Neural-network predictions for known or invented materials (not simulated directly).

- rhombohedral CrN2O6Y (#148): ML-r²SCAN+U electron mass (in the ab plane) 2.28 m_e
- Rb2CdI2Cl2 (I4/mmm): ML-r²SCAN+rVV10 electron mass (in the ab plane) 0.41 m_e
- trigonal Ca3O8Si2Sr (#164): ML-DFT-r2SCAN electron mass (in the ab plane) 0.49 m_e
- trigonal F6KNiSb (#143): ML-r²SCAN+U electron mass (in the ab plane) 8.7 m_e
- K2GaPuBr6 (R3): ML-r²SCAN+rVV10 electron mass (in the ab plane) 32 m_e
- Li2TlInCl6 (R-3): ML-r²SCAN+rVV10 electron mass (in the ab plane) 1.11 m_e
- tetragonal As5Co5Pa4 (#82): ML-DFT-r2SCAN electron mass (in the ab plane) 6.5 m_e
- tetragonal Cd2Hg2Te5Zn (#119): ML-r²SCAN+rVV10 electron mass (in the ab plane) 0.049 m_e
- trigonal BiCl6CsHg (#149): ML-r²SCAN+rVV10 electron mass (in the ab plane) 1.25 m_e
- tetragonal CaLa2Te4 (#139): ML-DFT-r2SCAN electron mass (in the ab plane) 0.31 m_e
- rhombohedral Cl3Sc (#167): ML-DFT-r2SCAN electron mass (in the ab plane) 3.4 m_e
- LiTlNiF6 (P42nm): ML-DFT-r2SCAN electron mass (in the ab plane) 0.69 m_e
- BaNaLiInP2 (P-4): ML-DFT-r2SCAN electron mass (in the ab plane) 0.70 m_e
- tetragonal Ca2FO3Sc (#129): ML-DFT-r2SCAN electron mass (in the ab plane) 0.60 m_e
- tetragonal Ba8HgLa4O24W3 (#139): ML-DFT-r2SCAN electron mass (in the ab plane) 1.01 m_e
- UHSeO (R3m): ML-r²SCAN+rVV10 electron mass (in the ab plane) 7.0 m_e
- rhombohedral Ba3CeMn2O12Ti2 (#166): ML-r²SCAN+U electron mass (in the ab plane) 4.4 m_e
- tetragonal Al3F18H3K8Mg2 (#123): ML-DFT-r2SCAN electron mass (in the ab plane) 0.82 m_e
- RbBiSnBr6 (P312): ML-r²SCAN+rVV10 electron mass (in the ab plane) 0.66 m_e
- SrGeZr3O9 (P-6c2): ML-DFT-r2SCAN electron mass (in the ab plane) 2.15 m_e
- tetragonal O2PoTl2 (#139): ML-DFT-r2SCAN electron mass (in the ab plane) 0.222 m_e
- tetragonal BiFMgO2 (#99): ML-DFT-r2SCAN electron mass (in the ab plane) 0.34 m_e
- rhombohedral As2BaLi4 (#166): ML-DFT-r2SCAN electron mass (in the ab plane) 0.48 m_e
- MnTiSn(PO4)3 (R3c): ML-r²SCAN+U electron mass (in the ab plane) 23.0 m_e